Properties predicted by machine learning for materials that may not exist.

[ML-r2SCAN+rVV10] amorphous Ca45Al38P17 oxide (remark: a learned potential made the glass): Young's modulus = 80 GPa
[ML-r2SCAN+rVV10] amorphous Al0.53Ti0.32Pb0.15Ox (remark: a learned potential made the glass): Young's modulus = 103 GPa
[ML-DFT-r2SCAN] Ru [No. 213], dilute Cu impurity: heat of solution from its element = 0.69 eV
[ML-HSE06 with spin–orbit coupling] In0.6875Al0.3125P/In0.4375Al0.1875Ga0.375As0.75Sb0.25 on InP(001) (remark: this method failed a lab check): hole barrier from the first layer into the second = -0.71 eV
[ML-DFT-HSE06] Hf4BaO6 [No. 25]: estimated band gap = 0.00 eV
[ML-r2SCAN+rVV10] YKSe2 [No. 166], (10-11) surface plane, from the bulk band edges: ionization potential = 4.64 eV
[ML-HSE06 with spin–orbit coupling] In0.3125Al0.6875As0.6875P0.3125/InP, pseudomorphic on InP(001) (remark: this method failed a lab check): electron barrier from the first layer into the second = -0.45 eV
[ML-DFT-r2SCAN] PdFe7Co4 [No. 164]: shear modulus = 90 GPa
[ML-HSE06 with spin–orbit coupling] ZnMgSe (Zn fraction 0.25)/GaAsSb (Sb fraction 0.8125), pseudomorphic on InP(001) (remark: this method failed a lab check): hole barrier from the first layer into the second = -2.23 eV
[ML-DFT-r2SCAN] ZnHf3N [No. 63]: resistivity at 300 K = 45.0 μΩ cm
[ML-DFT-HSE06] In3Sc2YSe6 [No. 12], interstitial Cu (remark: further charges may be stable): transition level above valence band (0/-1) = 0.60 eV
[ML-r2SCAN+rVV10] monolayer SnSe on Ir(111): unrelaxed work of separation = 1.81 J/m²
[ML-r2SCAN+rVV10 with HSE06 band edges] SnZnSbP [No. 24], Sb antisite on the P site, in the growth that favours it most (remark: further charges may be stable): formation energy with Fermi level in mid gap = 0.01 eV
[ML-DFT-r2SCAN] Os4Cu4W7O32Se [No. 1], (001) surface plane: surface energy = 0.52 J/m²
[ML-r2SCAN with HSE06 band edges] ZnGeP2 [I-42d], C on P's site (remark: further charges may be stable): transition level above valence band (0/-1) = 0.02 eV
[ML-r2SCAN+rVV10 with HSE06 band edges] P4/mmm MnIr(112) on Pca21 HfO2(210) (remark: this method failed a lab check): electron barrier = 2.49 eV